Estimates, from a fitted model

Columns: ML-estimated band gap E_g [electronvolts]; ML-estimated linear coefficient of thermal expansion [10⁻⁶/K]; ML-estimated formation enthalpy [eV per atom]; ML-estimated bulk modulus [GPa]; ML-estimated volume per atom [Å³]
Ca4 P3 | 1.52 14.9 -1.3 53 24
Al1 Au9 F25 S1 Sr1 | 2.57 20.2 -1.7 36.7 15.9
Zn$_{0.75}$Cd$_{0.25}$Ga$_2$SiAs$_4$ | 1.60 6.6 -0.33 76 22
ZnCu2Sn0.84Ge0.16S4 | 1.56 9.5 -0.59 73 19.8
Fe$_{0.5}$Ru$_{0.5}$Sb$_2$ | 0.10 10.7 -0.12 99 21
ScAgSe2 | 1.35 14.3 -1.2 61 22
Al1 H4 O6 V1 | 3.73 14.1 -1.9 46.7 9.6
Mo1 O6 Te1 | 2.82 9.3 -1.5 69 12.3
Sc$_{0.4}$Bi$_{0.6}$LuFe$_2$O$_6$ | 1.82 8.3 -2.4 168 11.5
Al1 Mo2 Ni1 O11 Y3 | 1.22 8.5 -2.9 168 11.6
Rb$_3$VS$_{3.2}$Se$_{0.8}$ | 2.09 30.2 -1.3 18.1 32
Cd1 Fe1 I1 O2 | 2.22 11.4 -1.3 57 18.6
Lu$_{0.58}$Ho$_{0.42}$PO$_4$ | 8.28 6.0 -3.4 158 11.8
K1 S4 Tb1 | 2.42 18.8 -1.5 44.9 24
Sb$_{1.2}$As$_{0.8}$Se$_3$ | 1.26 20.5 -0.21 27.6 26
Ag1 La1 Se3 Sr1 | 2.26 14.5 -1.8 48.1 27
Fe1 In2 Pb1 S5 | 1.13 11.7 -0.65 49.5 22
In$_{0.46}$Ga$_{1.54}$Se$_3$ | 2.29 10.0 -0.77 39.8 26
Cu$_2$HgGeSTe$_{0.9}$Se$_{2.1}$ | 0.88 9.0 -0.28 63 23
Ag1 B3 Ba2 | 1.36 10.5 -0.17 49.5 22
Ag1 Ga1 O4 Si1 | 4.04 5.1 -2.2 81 13.7
ErIn2.95Ga0.05S6 | 1.40 12.3 -1.1 70 22
Er3 In1 S6 | 2.21 10.8 -1.9 77 23
P4/mmm Bi$_{1.51}$Sb$_{0.49}$YO$_4$Cl | 2.21 13.2 -2.2 76 16.4